| crystal | space group | case | functional | remark | result |
|---|---|---|---|---|---|
| BiLaO3 | R3c | O monovacancy | ML-r²SCAN, against HSE06's band edges | - | trap depth of the deepest defect level, relative to the nearest band edge 1.9 eV |
| Ca3MoO6 | Pna21 | - | an ML model of an independent-particle absorption spectrum (r²SCAN, shifted to HSE06's gap) | - | Abbe number 20 |
| Mg5Ta2 | P4/mbm | - | ML-r2SCAN meta-GGA | - | centroid of the phonon DOS 185 cm^-1 |
| TlAgSe2O6 | C2/c | - | ML-r2SCAN meta-GGA | - | universal anisotropy index A^U 2.4 |
| N5TaY2Zn2 | Pm | T = 300 K | ML-r2SCAN meta-GGA | - | lattice thermal diffusivity (D_lat) 3.0 mm²/s |
| F2MnMoO9TlV3 | R3m | - | ML-r2SCAN meta-GGA | - | FM stabilisation energy against the most favourable competing order -14 meV per magnetic atom |
| C6Ge2Ni4PdRh3Sr4 | Cmmm | - | ML-r2SCAN meta-GGA | - | R at the reflectance dip 40 % |
| AlUZr | Amm2 | - | ML-r2SCAN meta-GGA | - | elastic stiffness constant C66 64 GPa |
| Ba2Cr3LaO9 | P4/mmm | - | ML-r2SCAN meta-GGA | - | FM stabilisation energy against the most favourable competing order -81 meV per magnetic atom |
| As6Sn2Sr5 | Pbam | As-on-Sn antisite defect | ML-r²SCAN+rVV10 with HSE06 band edges | further charges may be stable | donor level (+/0) below Ec 0.3 eV |
| LaRhV2 | Pm-3m | - | ML-r2SCAN meta-GGA | - | wavelength of the reflectance dip 482 nm |
| lanthanum vanadate | I41/a | - | ML-r2SCAN meta-GGA | - | electron effective mass in the ab plane 2.6 m_0 |
| BO7PSr3 | P63mc | - | ML-r2SCAN meta-GGA | - | electron-polaron mass m_pol 1.2 m_0 |
| Ge11Ir6Ni2Rh5 | Cm | - | ML-r2SCAN meta-GGA | - | total DOS at the Fermi energy 0.38 per eV per atom |
| Ca3Rh4Ga4 | Cmme | - | ML-r2SCAN meta-GGA | - | ρλ product along the best axis 22 ×10⁻¹⁶ Ω m² |
| Ru3WZr | Pm-3m | neutral Ru monovacancy, Ru-rich | ML-r2SCAN meta-GGA | - | ΔM_tot 0.0 Bohr magnetons |